# A fitted model's guesses for known or invented materials (not simulated directly)

Calculations on Ti₃Re/amorphous zirconia with ML-DFT (r2SCAN) (remark: a learned potential made the glass; this method failed a lab check) yield an effective work function of 3.74 eV.